Machine-learning estimates, not calculations

At the ML-r2SCAN+rVV10 level, tetragonal TaAs(103)/hexagonal close-packed Lu(10$\bar{1}$0) shows a work per unit area to separate the interface into two free surfaces of 3 J/m^2. According to ML-r2SCAN+rVV10, cubic MgAu(110)/cubic ZnGa$_{2}$O$_{4}$(110) (remark: this method failed a lab check: work of separation) has a work per unit area to separate the interface into two free surfaces of 1.6 J/m^2. According to ML-r2SCAN+rVV10, A15 W(111)/γ-Ni(100) has a work per unit area to separate the interface into two free surfaces of 5 J/m^2. At the ML-r2SCAN+rVV10 level, rhombohedral Ba$_{3}$As$_{2}$O$_{8}$(01$\bar{1}$2)/orthorhombic Bi$_{2}$S$_{3}$(100) shows a work per unit area to separate the interface into two free surfaces of 0.5 J/m^2. At the ML-r2SCAN+rVV10 level, tetragonal Ti$_{4}$O$_{5}$(100)/tetragonal CaO$_{2}$(001) (remark: this method failed a lab check: work of separation) shows a work per unit area to separate the interface into two free surfaces of 5.1 J/m^2. At the ML-r2SCAN+rVV10 level, hexagonal Hf$_{2}$S(10$\bar{1}$2)/hexagonal La(0001) shows a work per unit area to separate the interface into two free surfaces of 2.5 J/m^2. According to ML-r2SCAN+rVV10, a Li(110) coating on Nb$_{2}$O$_{5}$(111) (remark: this method failed a lab check: a work of adhesion's change between two substrates) has a reversible work per unit area to separate the interface into two free surfaces of 2.2 J/m^2. According to ML-r2SCAN+rVV10, trigonal HfTe$_{2}$(0001)/chalcopyrite CuBS$_{2}$(110) (remark: this method failed a lab check: work of separation) has a work per unit area to separate the interface into two free surfaces of 0.3 J/m^2.